Machine-learning estimates, not calculations

Crystal & Case & Functional & Remark & Result \\
\hline
Hf0.5Zr0.5O2 in hafnia's polar orthorhombic form, with Hf and Zr in alternate (001) planes & single Re atom replacing Hf with the La-on-Hf substitution as its nearest neighbour & surrogate HSE06 & shallow levels aren't counted & thermodynamic -3/-4 level above the valence band 5.2 eV \\
wurtzite AlN & substitutional Na on the Al sublattice paired with Te at a N site & estimated HSE06 & - & binding energy of the +3 complex 3.83 eV \\
monoclinic ZrO2 & one Sb atom in place of a host Zr atom paired with one Al atom in place of a host Zr atom at nearest-neighbour distance & ML-HSE06 & - & binding energy of the complex formed via Al_Zr(-1) + Sb_Zr(+1) → Al_Zr–Sb_Zr(0) 0.41 eV \\
fcc Rh & substitutional Nb on the Rh sublattice diffusing with a Rh vacancy & ML-predicted r2SCAN & - & migration barrier 1.79 eV \\